Machine-learning estimates, not calculations

surrogate r2SCAN+rVV10 run on P63/mmc LaSeF(0001) on Pmn21 Cu3AsS4(010) finished: work of separation = 0.44 J/m²